Machine-learning estimates, not calculations

1. LaAlO3, mobile interstitial Fe with charge +3, rhombohedral: ML-predicted r2SCAN long-range migration barrier 1.6 eV